Estimates, from a fitted model

Each compound, then its ML-estimated microhardness [GPa]
AgHgAsO3: 2.0
GdGe2Pt5 (I4/mmm): 4.6
platinum difluoride: 2.7
ErSb<sub>3</sub>As<sub>2</sub>: 2.7
LiN2 (P6/mmm): 1.7
ScTa<sub>4</sub>B<sub>5</sub>: 29
Ca2Sb2Sr: 2.0
RuNiB: 11
Ag<sub>0.05</sub>As<sub>1.9</sub>S<sub>2.6</sub>Se<sub>0.3</sub>: 0.62
EuYCuS<sub>3</sub>: 2.3
Ti<sub>3</sub>Al<sub>0.79</sub>Ga<sub>0.21</sub>C<sub>2</sub> (P6<sub>3</sub>/mmc, #194): 7.6
ErCrGa<sub>4</sub>: 4.1
Sr<sub>8</sub>Nd<sub>2</sub>Si<sub>2</sub>Ir<sub>6</sub>O<sub>27</sub>: 9
Sc<sub>2</sub>Ni: 3.8
Si<sub>0.76</sub>Ge<sub>0.24</sub>B<sub>3</sub> (Imma, #74): 24
Ti0.26Hf0.37Zr0.37NiSn0.9Ga0.1: 7.1
Ce<sub>2</sub>Mn<sub>3</sub>O<sub>9</sub>: 11
SrBiTlS3: 1.0
Pt<sub>0.88</sub>Cu<sub>0.12</sub>: 1.5
HoTe<sub>6</sub>: 1.2
CrAuGe: 3.1
YZr<sub>4</sub>Mo: 3.0
La<sub>7</sub>Ge<sub>6</sub> (R-3m, #166): 3.6
SB<sub>2</sub>: 19
C<sub>4</sub>HfPtTaTi: 14
CeZrTaTiMoC5: 20
SnCu<sub>5</sub>: 4.9
Bi<sub>1.16</sub>Sb<sub>0.84</sub>Te<sub>3</sub>: 0.78
CeH2S3: 2.0
Rb<sub>3</sub>GdP<sub>2</sub>O<sub>8</sub>: 3.3
Al<sub>2.4285</sub>O<sub>0.5</sub>Ni<sub>2.0495</sub>Fe<sub>0.022</sub>: 5.9
AsCl: 0.54